Surrogate-model predictions

cubic HfRu(100) grown on B1 LaBi(100) | estimated r2SCAN+rVV10 | ideal work of separation 3.03 J m-2
Pbam Y4C5(110) on Fm-3m CeO2(111) | estimated r2SCAN+rVV10 (remark: this method failed a lab check: work of separation) | ideal work of separation 2.41 J m-2
bct In(101) grown on rhombohedral NaErS2(10-14) | estimated r2SCAN+rVV10 (remark: this method failed a lab check: work of separation) | ideal work of separation 0.58 J m-2
matlockite-type LaOCl(001)–Hf(0001) interface | estimated r2SCAN+rVV10 (remark: this method failed a lab check: a work of adhesion's change between two substrates) | ideal work of separation 0.8 J m-2
tetragonal CuMnAs(100) grown on tetragonal Nb21S8(110) | estimated r2SCAN+rVV10 | ideal work of separation 2.9 J m-2
hexagonal Sr(0001) grown on CaCu5-type ThIr5(10-10) | estimated r2SCAN+rVV10 | ideal work of separation 2.98 J m-2
tetragonal ZrH2(101) grown on low-pressure Mg3BN3(10-12) | estimated r2SCAN+rVV10 (remark: this method failed a lab check: work of separation) | ideal work of separation 1.94 J m-2
hexagonal ZnO(11-20) grown on defect chalcopyrite ZnAl2Se4(100) | estimated r2SCAN+rVV10 | ideal work of separation 0.45 J m-2
P-3m1 BaMg2As2(10-11) on Fd-3m C(111) | estimated r2SCAN+rVV10 | ideal work of separation 1.2 J m-2
I-42m Cu2CdGeTe4(001) on F-43m GaN(100) | estimated r2SCAN+rVV10 | ideal work of separation 1.66 J m-2
tetragonal PdS(110) grown on monoclinic ZrS3(001) | estimated r2SCAN+rVV10 | ideal work of separation 0.2 J m-2
cubic VN(100) grown on tetragonal BaWO4(001) | estimated r2SCAN+rVV10 (remark: this method failed a lab check: work of separation) | ideal work of separation 0.66 J m-2
P6/mmm YGa2(10-11) on I41/amd Sn(100) | estimated r2SCAN+rVV10 | ideal work of separation 1.41 J m-2
hexagonal MoTe2(0001) grown on half-Heusler YNiSb(110) | estimated r2SCAN+rVV10 | ideal work of separation 0.82 J m-2
Pm-3m SrHg(111) on Pm-3m LaCd(111) | estimated r2SCAN+rVV10 | ideal work of separation 1.99 J m-2
Pmc21 ScAlN2(110) [wurtzite (10-10)] on Fm-3m AgBr(100) | estimated r2SCAN+rVV10 | ideal work of separation 1.08 J m-2
hexagonal YCuO2(11-22) grown on monoclinic Li3TaO4(001) | estimated r2SCAN+rVV10 | ideal work of separation 1.39 J m-2
tetragonal Ti2N(110) grown on orthorhombic Pd3Te2(010) | estimated r2SCAN+rVV10 | ideal work of separation 3.6 J m-2
tetragonal InBi(102) grown on γ-Ni(100) | estimated r2SCAN+rVV10 | ideal work of separation 2.3 J m-2
hexagonal Tm(0001) grown on cubic NiMnSb(111) | estimated r2SCAN+rVV10 | ideal work of separation 2.82 J m-2
hexagonal WC(10-11) grown on rhombohedral B13C2(01-12) | estimated r2SCAN+rVV10 | ideal work of separation 4.63 J m-2
Pm-3n Mo3Ga(110) on P63mc CdBr2(0001) | estimated r2SCAN+rVV10 (remark: this method failed a lab check: work of separation) | ideal work of separation 0.99 J m-2
Fm-3m Ag(110) on Pnma ZrPtGe(001) | estimated r2SCAN+rVV10 | ideal work of separation 2.34 J m-2
tetragonal Hf3Ge2(110) grown on hexagonal Zr(10-10) | estimated r2SCAN+rVV10 | ideal work of separation 3.74 J m-2